Estimated by a model fitted to DFT

cubic YP (100)/NaCl-type GdSb (100) / ML-r²SCAN+rVV10 / work of separation: 1.12 J/m^2
cubic ZnGa$_2$O$_4$ (111)/rhombohedral double perovskite Ba$_2$BiSbO$_6$ (0001) / ML-r²SCAN+rVV10 / work of separation: 2.48 J/m^2
B1 NdTe (100)/cubic LaRh$_2$ (110) / ML-r²SCAN+rVV10 / work of separation: 2.13 J/m^2
Fe2P-type Pd$_2$Si (0001)/hexagonal Hf (0001) / ML-r²SCAN+rVV10 / work of separation: 4.45 J/m^2
trigonal CaMg$_2$As$_2$ (10$\bar{1}$1)/rhombohedral KErS$_2$ (10$\bar{1}$4) / ML-r²SCAN+rVV10 / work of separation: 0.73 J/m^2
C2/m CuAl(10-1) on R-3 ZnPdF6(0001) / ML-r²SCAN+rVV10 (remark: this method failed a lab check: work of separation) / work of separation: 5.33 J/m^2
tetragonal TiAl$_3$ (101)/monoclinic MoTe$_2$ (001) / ML-r²SCAN+rVV10 / work of separation: 1.14 J/m^2
Fm-3m SrCl2(111) on R-3m RbLaSe2(10-14) / ML-r²SCAN+rVV10 / work of separation: 0.35 J/m^2